Machine-learned estimates follow: all values approximate what the named method would give, and none is a calculation or measurement. Some random noise has been added.

In the ML-hybrid DFT (HSE06) description of an interstitial Cu atom trapped by a complex of one vacancy and four B on adjoining lattice sites in diamond cubic Si (Fd-3m), the interstitial detachment energy (cost of moving the added interstitial far from the cluster, all species neutral) is 2.15 eV.
At the ML-hybrid DFT (HSE06) level, the incremental interstitial binding energy for the Ag_i defect trapped by a monovacancy with four In substituted in its first shell in Ge (remark: all defects neutral) is about 1.4 eV.
With ML-hybrid DFT (HSE06), the E_b (neutral defects, > 0 is attractive) for interstitial Au next to interstitial N in zinc-blende SiGe (F-43m, an ordered alloy) is 2.0 eV.
Checked the ML-DFT (r2SCAN) interface segregation energy (referenced to the dopant inside the semiconductor, negative if the best interface site attracts it) for an interstitial Cr atom at the Si(110) face beneath a layer of LaSn3 (relaxed from COD 5910073) (remark: an idealized interface) and got -2.1 eV.
For the Ce(111)/ZrC(001) (rock salt structure) stack with B at 0.42 monolayer coverage between the layers (remark: this method has passed no lab check, and failed one on pairs that react), the ML-r2SCAN+rVV10 relaxed separation work (lower of the values for leaving the impurity on the film or on the substrate) is 2.56 J m⁻².
ML-r2SCAN+rVV10 | an interface holding a sheet density of 1.3e15 F atoms per cm² between Au(111) and B-terminated W2B(001) (CuAl2 structure) (remark: this method has passed no lab check, and failed one on pairs that react) | interfacial work of separation (both surfaces relaxed, impurity retained by the one that binds it more strongly) | 0.49 J m⁻²
What does ML-DFT (r2SCAN) give for the dopant segregation energy (positive if the dopant prefers the semiconductor interior to every interface site) of an extra Hf atom between lattice sites at the buried interface of V2C-covered Si(100) (remark: an idealized interface)? -3.1 eV.
Using ML-DFT (r2SCAN), we find that the segregation energy (energy change on moving the dopant from inside the semiconductor to its most stable interface site) for one C atom in place of a host Si atom located at the Si(110)/Mo2C boundary (remark: an idealized interface) is -1.3 eV.
In the ML-DFT (r2SCAN) description of B occupying one Si site where Re2P (relaxed from COD 9009204) meets Si(100) (remark: an idealized interface), the dopant segregation energy (best interface site relative to the semiconductor interior, negative if the interface is preferred) is -1.35 eV.
Property: pairing energy (neutral pair from neutral constituents, energy cost of separating the pair); system: Sb replacing O complexed with N replacing O in ceria (CeO2); ML-hybrid DFT (HSE06) value: 1.36 eV.
According to ML-hybrid DFT (HSE06), the incremental binding energy (separate cluster and interstitial minus the combined complex, all neutral) for the SiV cluster in diamond-cubic Ge (Fd-3m) with interstitial F attached equals 2.5 eV.
When one Li atom in an interstitial position located at the Ge(100)/ScRu boundary (remark: an idealized interface) is treated with ML-DFT (r2SCAN), the dopant segregation energy (positive if the dopant prefers the semiconductor interior to every interface site) is -0.72 eV.
Property: interface segregation energy; system: the HfSn/Ge(100) heterointerface hosting Bi occupying one Ge site (remark: an idealized interface); ML-DFT (r2SCAN) value: -1.28 eV.
ML-DFT (r2SCAN) segregation energy (dopant energy at the best interface site minus that inside the semiconductor) for the Te-on-Si substitution at the junction of ZrVSi (relaxed from COD 9008332) and Si(110) (remark: an idealized interface): -2.4 eV.
This section concerns a complex of Ru in an interstitial position and Ta in an interstitial position in B3 AlAs, whose complex binding energy (isolated defects minus complex) for neutral defects in ML-hybrid DFT (HSE06) is 1.35 eV.
Q: What is the ML-DFT (r2SCAN) relaxed separation work for the Rh(111)/LaPO4(010) (monazite structure) interface with Mn impurities at 8.1e14 cm⁻² (remark: not checked against measurements)? A: about 0.6 J m⁻².
Within the ML-hybrid DFT (HSE06) approximation, the binding energy (positive if they attract) (between neutral defects) for the complex formed by Nb on a lattice site and Ba on a lattice site in α-Ge takes the value 2.9 eV.
